Estimates, from a fitted model

At room temperature, Si6Fe has an ML-estimated modulus of elasticity of 187 GPa.
We note that hexagonal Y3SnAl3Ge2 (P-62m, No. 189) has an ML-estimated Young modulus of 120 gigapascals.
The ML-estimated tensile modulus of Dy3AlAu equals 75 GPa.